Calculated results with some random noise added

{"formula": "m-HfO2", "case": "Si-on-Hf substitution directly beside substitutional Lu on the Hf site", "xc": "approximate HSE06", "binding energy for all-neutral constituents [eV]": 0.89}